{"compound": "tetragonal copper cadmium germanium selenide", "space_group": "#121", "method": "ML-HSE06 with spin-orbit coupling", "estimated bandgap energy [eV]": 0.80}
{"compound": "La9Cu5O19", "space_group": "Fmm2", "method": "ML-DFT-HSE06", "estimated bandgap energy [eV]": 1.23}
{"compound": "monoclinic BrCa₂ClH₂O₂", "space_group": "#8", "method": "ML-DFT-HSE06", "estimated bandgap energy [eV]": 6.18}
{"compound": "Zn9H4Cl6O4", "space_group": "P21", "method": "ML-DFT-HSE06", "estimated bandgap energy [eV]": 4.17}